formula  space group  case  theory  remark  result
Rb3Ag4Os3RuO15  P-1  -  ML-HSE06  -  estimated VBM–CBM gap 0.85 eV
Li2SrGeO4(001) surface  I-42m  -  ML-r2SCAN  -  surface energy γ 0.99 J/m2
film of crystalline VC on amorphous HfO2, interfacial oxygen 4.5 nm⁻²  -  -  ML-r2SCAN  a learned potential made the glass; this method failed a lab check  Φm,eff 4.01 eV
HfTa2Ga(101) surface  Cmcm  -  ML-r2SCAN  -  WF 4.30 eV
orthorhombic Cu3Ge(100) covered by tetragonal CuMnAs(110)  -  -  ML-r²SCAN+rVV10  this method failed a lab check  work per unit area to separate the interface into two free surfaces 2.13 J/m2
KLiO(102) surface  Pnma  from the bulk band edges  ML-r2SCAN  -  ionization potential (IP) 2.87 eV
Ga(010) on Pt-ended PtCoO2(0001) (delafossite structure)  -  -  ML-r²SCAN+rVV10  this method failed a lab check  reversible work per unit area to separate the interface into two free surfaces 4.77 J/m2
BaY2Si3O10  P21/m  -  ML-r2SCAN  without LO-TO splitting  highest phonon wavenumber at q = 0 (without LO–TO splitting) 1080 cm-1
Fm-3m K2O(111) on Pca21 HfO2(110)  -  -  ML-r²SCAN+rVV10  this method failed a lab check  work per unit area to separate the interface into two free surfaces 1.38 J/m2
Si0.57Y0.3Sc0.13O1.32N0.31 glass  -  -  ML-r2SCAN  a learned potential made the glass  estimated bandgap with tail states 3.67 eV
Mn(AsF6)2  I-42d  -  ML-r²SCAN+U  -  E_f -2.47 eV per atom
Sb40Se32Ge28 glass  -  -  ML-r2SCAN  a learned potential made the glass  static dielectric constant 30.2